Properties predicted by machine learning for materials that may not exist.

Cs₂TcCl₂F₄ [C2/m, monoclinic] by ML-r2SCAN+rVV10 => predicted band gap Eg 2.39 eV
amorphous In73W17Nb10 oxide by ML-r2SCAN with HSE06's shift (remark: a learned potential made the glass; this method failed a lab check) => predicted E_Tauc 3.43 eV
MgTiAgAu [F-43m] by ML-DFT-PBEsol => shear modulus of elasticity 37.3 GPa
amorphous P15Ga14Se71 by ML-r2SCAN+rVV10 (remark: a learned potential made the glass) => formation energy E_f -0.17 eV/atom
Na₆TiIN₄ [I4/mmm, tetragonal] by ML-r2SCAN+rVV10 => compression modulus 40.6 GPa
amorphous ZrO₂–Lu₂O₃ (85.7 mol% ZrO₂, 14.3 mol% Lu₂O₃) by ML-r2SCAN with HSE06's shift (remark: a learned potential made the glass; this method failed a lab check) => predicted E_Tauc 5.14 eV
CuZn(110) on BaF2(110) (fluorite structure) by ML-r2SCAN+rVV10 (remark: this method failed a lab check) => work of separation 0.39 J m⁻²
AgBS₂ [I4̄2d, tetragonal], (102) surface plane, from the bulk band edges by ML-DFT-r2SCAN => ionization energy 5.75 eV
Sc2Ta3AlSi2Pd [I4mm] by ML-DFT-r2SCAN => room-temperature resistivity 55 uOhm cm
GaAs0.6875P0.3125/In0.4375Al0.5625As0.5P0.5 on GaAs(110) by ML-HSE06 + SOC (remark: this method failed a lab check) => barrier height for electrons going from GaAs₀.₆₈₇₅P₀.₃₁₂₅ to In₀.₄₃₇₅Al₀.₅₆₂₅As₀.₅P₀.₅ 0.00 eV
tantalum trialuminide/6H-SiC(0001) contact by ML-r2SCAN with HSE06 band edges (remark: this method failed a lab check) => ΦBn 1.20 eV
amorphous In₆Ge₅₄Te₂₁Se₁₉ (at.%) by ML-r2SCAN+rVV10 (remark: a learned potential made the glass) => formation energy E_f -0.01 eV/atom
Tl₄SiCS₆ [P1̄, triclinic] by ML-DFT-r2SCAN => static dielectric constant κ 23.1
V₂GaSiSe₄ [P3̄m1, trigonal], point defect v_{Se}×, Se-rich by ML-DFT-HSE06 => defect formation enthalpy ΔHf 2.97 eV
Al5As3S3 [Pmm2] by ML-DFT-HSE06 => high-frequency dielectric constant 6.04
BiLiS₂ [Pnma, orthorhombic], (001) surface plane, from the bulk band edges by ML-DFT-HSE06 => ionization energy 6.37 eV